A fitted model's guesses for known or invented materials (not first-principles results):

compound, method, remark, predicted Tauc gap [eV]
amorphous Zr45Hf43Ba12 oxide, ML-r²SCAN with HSE06's shift, a learned potential made the glass; this method failed a lab check, 5.28
"Zr–Hf–Al–W–O–N glass (11.3 at.% Zr, 11 at.% Hf, 7.7 at.% Al, 6.6 at.% W, 38.7 at.% O and 24.7 at.% N)", ML-r²SCAN with HSE06's shift, a learned potential made the glass; this method failed a lab check, 3.26
amorphous Co70Si30 oxide, ML-r²SCAN with HSE06's shift, a learned potential made the glass; this method failed a lab check, 4.00
amorphous Al46Hf28La26 oxynitride with 27% N, ML-r²SCAN with HSE06's shift, a learned potential made the glass; this method failed a lab check, 4.07
amorphous Si51Se49, ML-r²SCAN with HSE06's shift, a learned potential made the glass; this method failed a lab check, 1.88
amorphous Ga47Zr41Mg12 oxide, ML-r²SCAN with HSE06's shift, a learned potential made the glass; this method failed a lab check, 4.93
"Hf–La–Ge–O glass (15.5 at.% Hf, 12 at.% La, 7.8 at.% Ge and 64.7 at.% O)", ML-r²SCAN with HSE06's shift, a learned potential made the glass; this method failed a lab check, 5.42
amorphous Hf34La26Al23Ti17 oxide, ML-r²SCAN with HSE06's shift, a learned potential made the glass; this method failed a lab check, 4.55